ML estimates for real and hypothetical materials (not first-principles results):

When the (01-11) surface of CaBe2P2 (P-3m1) is calculated with ML-r2SCAN, the ionization potential is 3.9 eV.
When a (010)-oriented surface of orthorhombic CaMgSiO4 (Pnma, #62) is calculated with ML-r2SCAN, the ionization potential is 5.1 eV.
When the (11-20) surface of CaAlOSb (R3m) is calculated with ML-r²SCAN+rVV10, the ionization potential is 4.2 eV.
We ran ML-r²SCAN+rVV10 on a (0001)-oriented surface of rhombohedral NaNdS2 (R-3m, #166) (remark: 4f levels left out) and found that its ionization potential is 4.0 eV.
We ran ML-r2SCAN on a (101)-oriented surface of tetragonal BaAg2S2 (I41/amd, #141) and found that its ionization potential is 4.7 eV.
We ran ML-r²SCAN+rVV10 on a (210)-oriented surface of orthorhombic Sb2BeO4 (Pnma, #62) and found that its ionization potential is 5.8 eV.
When a (10-10)-oriented surface of hexagonal Pr3WO6(BO3) (P63, #173) is calculated with ML-r2SCAN (remark: 4f levels left out), the ionization potential is 6.4 eV.
When the (01-1) surface of Ni5O2(AsO4)2 (P-1) is calculated with ML-r2SCAN, the ionization potential is 6.1 eV.
We ran ML-r2SCAN on a (100)-oriented surface of tetragonal CaLaZn(PO4)F4 (I-4, #82) and found that its ionization potential is 7.3 eV.
We ran ML-r²SCAN+U on a (100)-oriented surface of orthorhombic GeO2 (Pnma, #62) and found that its ionization potential is 8.8 eV.
When the (10-10) surface of ZnTiO3 (R-3c) is calculated with ML-r2SCAN, the ionization potential is 6.8 eV.
We ran ML-r2SCAN on the (101) surface of Al2SnS (I-42d) and found that its ionization potential is 4.7 eV.
We ran ML-r2SCAN on a (110)-oriented surface of monoclinic Li2BeO2 (P2, #3) and found that its ionization potential is 4.9 eV.
We ran ML-r²SCAN+rVV10 on the (0001) surface of Be4TlP3 (R-3m) and found that its ionization potential is 3.4 eV.
When a (11-20)-oriented surface of rhombohedral Ga3AsSe3 (R3m, #160) is calculated with ML-r2SCAN, the ionization potential is 5.7 eV.
When a (100)-oriented surface of orthorhombic Rb2WSe4 (Pnma, #62) is calculated with ML-r²SCAN+rVV10, the ionization potential is 4.9 eV.
We ran ML-r2SCAN on a (001)-oriented surface of monoclinic K2PbBi2O6 (C2/m, #12) and found that its ionization potential is 2.6 eV.
We ran ML-r2SCAN on a (001)-oriented surface of monoclinic Sm(SO4)(OH) (P21/c, #14) (remark: 4f levels left out) and found that its ionization potential is 7.5 eV.
We ran ML-r²SCAN+rVV10 on a (110)-oriented surface of tetragonal LiAlS2 (I-42d, #122) and found that its ionization potential is 6.7 eV.
When a (0001)-oriented surface of rhombohedral AgMgF3 (R-3, #148) is calculated with ML-r²SCAN+rVV10, the ionization potential is 6.0 eV.
When a (100)-oriented surface of orthorhombic Ni2GeO4 (Pnma, #62) is calculated with ML-r²SCAN+rVV10, the ionization potential is 5.4 eV.
When a (001)-oriented surface of monoclinic NSe2 (P21/c, #14) is calculated with ML-r²SCAN+rVV10, the ionization potential is 5.5 eV.
We ran ML-r²SCAN+rVV10 on the (20-1) surface of Ag2Sc2NpS6 (C2/m) and found that its ionization potential is 5.8 eV.
We ran ML-r²SCAN+rVV10 on a (0001)-oriented surface of trigonal Sr(OH)2 (P-3m1, #164) and found that its ionization potential is 5.2 eV.
When the (101) surface of Li4C3 (C2/m) is calculated with ML-r²SCAN+rVV10, the ionization potential is 2.9 eV.
When a (100)-oriented surface of orthorhombic ZrTaN3 (Pnma, #62) is calculated with ML-r2SCAN, the ionization potential is 5.8 eV.
We ran ML-r2SCAN on a (110)-oriented surface of orthorhombic Cs2RbAuGe4 (Pmmn, #59) and found that its ionization potential is 2.0 eV.
We ran ML-r2SCAN on a (130)-oriented surface of orthorhombic Na3AlP2 (Ibam, #72) and found that its ionization potential is 2.9 eV.
When a (001)-oriented surface of tetragonal K2SrPt2O6 (I4/mmm, #139) is calculated with ML-r2SCAN, the ionization potential is 2.0 eV.
We ran ML-r²SCAN+rVV10 on a (1-11)-oriented surface of triclinic Li14V5Zn6Ga3N20 (P1, #1) and found that its ionization potential is 4.1 eV.
When a (150)-oriented surface of orthorhombic Be2Si3Hg3C2N10 (Cmce, #64) is calculated with ML-r2SCAN, the ionization potential is 5.5 eV.
We ran ML-r²SCAN+rVV10 on a (11-20)-oriented surface of rhombohedral RbNaTlSb (R3m, #160) and found that its ionization potential is 3.1 eV.